Output of a DFT surrogate (not first-principles results):

Within ML-r2SCAN+rVV10, Ba2InTlTe5 (Pnma) (remark: without LO-TO splitting) is found to have a top optical phonon of 182 cm-1.
orthorhombic SrNiO$_2$ (Pmmm, No. 47) was studied in ML-r2SCAN+U (remark: without LO-TO splitting), where its top optical phonon equals 568 cm-1.
orthorhombic Hf$_7$Mg$_7$Sc$_4$In$_{14}$SnSe$_{31}$ (Pmmn, No. 59) was studied in ML-r2SCAN+rVV10 (remark: without LO-TO splitting), where its top optical phonon equals 295 cm-1.
orthorhombic Ca$_4$AlGe$_3$ (Pmm2, No. 25) was studied in ML-r2SCAN meta-GGA (remark: without LO-TO splitting), where its top optical phonon equals 301 cm-1.
tetragonal K$_2$SrAs$_4$O$_{12}$ (P4/nbm, No. 125) was studied in ML-r2SCAN meta-GGA (remark: without LO-TO splitting), where its top optical phonon equals 945 cm-1.
rhombohedral Cs$_3$Bi$_2$V$_3$O$_{12}$ (R-3c, No. 167) was studied in ML-r2SCAN meta-GGA (remark: without LO-TO splitting), where its top optical phonon equals 937 cm-1.
rhombohedral CaMgSe$_2$ (R-3m, No. 166) was studied in ML-r2SCAN+rVV10 (remark: without LO-TO splitting), where its top optical phonon equals 282 cm-1.
triclinic HgTi$_2$O$_5$ (P-1, No. 2) was studied in ML-r2SCANh (remark: without LO-TO splitting), where its top optical phonon equals 888 cm-1.
monoclinic Be$_2$Sn$_2$As$_3$Sb (C2, No. 5) was studied in ML-r2SCANh (remark: without LO-TO splitting), where its top optical phonon equals 519 cm-1.
tetragonal NaY$_5$TiBiClO$_{11}$ (P4/nmm, No. 129) was studied in ML-r2SCAN meta-GGA (remark: without LO-TO splitting), where its top optical phonon equals 761 cm-1.
Within ML-r2SCAN meta-GGA, monoclinic CrP$_2$O$_8$ (C2/c, No. 15) (remark: without LO-TO splitting) is found to have a top optical phonon of 1199 cm-1.
Within ML-r2SCAN meta-GGA, monoclinic Ca$_2$Sb$_2$O$_7$(O$_2$) (C2/c, No. 15) (remark: without LO-TO splitting) is found to have a top optical phonon of 963 cm-1.
Within ML-r2SCAN meta-GGA, orthorhombic Ca$_6$RhPt (Amm2, No. 38) (remark: without LO-TO splitting) is found to have a top optical phonon of 214 cm-1.
orthorhombic LiHMoO$_3$ (P2$_1$2$_1$2$_1$, No. 19) was studied in ML-r2SCAN meta-GGA (remark: without LO-TO splitting), where its top optical phonon equals 2620 cm-1.
monoclinic K$_2$MnTe$_2$Se$_3$ (P2$_1$/c, No. 14) was studied in ML-r2SCAN meta-GGA (remark: without LO-TO splitting), where its top optical phonon equals 237 cm-1.
monoclinic Y$_2$MoO$_6$ was studied in ML-HSE06 hybrid DFT (remark: without LO-TO splitting), where its top optical phonon equals 904 cm-1.
monoclinic BiTl$_2$GaS$_6$ (P2$_1$/m, No. 11) was studied in ML-r2SCAN+rVV10 (remark: without LO-TO splitting), where its top optical phonon equals 398 cm-1.
monoclinic Rb$_5$Li$_2$Bi$_2$O$_6$ (Cm, No. 8) was studied in ML-r2SCAN+U (remark: without LO-TO splitting), where its top optical phonon equals 669 cm-1.
Within ML-r2SCAN meta-GGA, orthorhombic SrCa$_{15}$Cu$_3$Ge$_7$Pd$_{42}$ (Amm2, No. 38) (remark: without LO-TO splitting) is found to have a top optical phonon of 279 cm-1.
monoclinic K$_2$Li$_2$PuO$_4$ (C2/m, No. 12) was studied in ML-r2SCAN meta-GGA (remark: without LO-TO splitting), where its top optical phonon equals 616 cm-1.
trigonal RaMn$_7$Mo$_6$Se$_{16}$ (P-3, No. 147) was studied in ML-r2SCAN meta-GGA (remark: without LO-TO splitting), where its top optical phonon equals 291 cm-1.
Within ML-r2SCAN meta-GGA, cubic YCo$_2$Sn (Fm-3m, No. 225) (remark: without LO-TO splitting) is found to have a top optical phonon of 213 cm-1.
orthorhombic Na$_5$La$_6$CuTe$_4$O$_8$ (P222, No. 16) was studied in ML-r2SCAN meta-GGA (remark: without LO-TO splitting), where its top optical phonon equals 509 cm-1.
monoclinic Sr$_3$Mg$_3$CdAg$_3$Bi$_3$Se$_{13}$ (P2$_1$/m, No. 11) was studied in ML-r2SCAN+rVV10 (remark: without LO-TO splitting), where its top optical phonon equals 261 cm-1.